# Surrogate-model predictions

When Li3Cu2S4 (space group P4/mbm) is calculated with ML-r²SCAN, the Curie Weiss temperature is 45 K.
We ran ML-r²SCAN on a CaGa2C2(103) slab (space group I4/mcm) (from the bulk band edges) and found that its electron affinity is 2.6 eV.